Machine-learning estimates for real and hypothetical materials.

amorphous Ga38As28Te24S10 | ML-r²SCAN+D3 (remark: a learned potential made the glass) | formation energy per atom -0.29 eV per atom
GaCr(LaO3)2 (R-3) | ML-r²SCAN+U (remark: without LO-TO splitting) | highest optical phonon frequency at Γ 718 cm^-1
Cs4Mn3F10 (I4/mmm) | ML-r²SCAN+U | formation enthalpy -3.03 eV per atom
Li8OsO6 (R-3) | ML-PBEsol+U (remark: without LO-TO splitting) | highest optical phonon frequency at Γ 687 cm^-1
MoSF (F-43m) | ML-HSE06 hybrid DFT | estimated VBM–CBM gap 1.92 eV
Fe3SbN4 (I-42m), (114) surface plane | ML-r²SCAN+rVV10 | surface energy γ 1.11 J/m^2
C5H7N3O2S (P21/c) | ML-HSE06 hybrid DFT | estimated VBM–CBM gap 4.17 eV
CaTcO3 (Pnma) | ML-r2SCAN meta-GGA | hole eff. mass 3.4 m_e